Values estimated by a neural network (not simulated directly).

Co1 Fe1 Hf2 Rh2 Sn2 (space group P4̄m2) | ML-DFT-r2SCAN | stiffness coefficient c11 281 GPa